Estimates, from a fitted model

For each compound: ML-estimated refractive index; ML-estimated fundamental band gap [electron volts]; ML-estimated formation enthalpy [eV atom⁻¹]
Na6Zn2C4SO16 is 1.54 5.50 -1.88
AgCuCl3 is 2.09 2.01 -0.73
GeAl6Te10 is 2.86 1.56 -0.58
Hg1.2Ca1.8H4S2O11 is 1.66 4.78 -1.70
ZrIrLi4O6 is 2.00 0.88 -2.29
Li4Ca(BiO3)2 is 2.11 3.38 -1.97
SnTiLi2O4 is 2.29 2.70 -2.47
Rb2SbF5 (rubidium pentafluoroantimonate(III)) is 1.46 5.53 -2.73
SiTe3O8 (Ia-3) is 2.04 4.39 -1.62
SrFe2(SiO4)2 is 1.82 2.59 -2.66
RbZn3Bi2Cl3O5 is 1.90 3.50 -1.57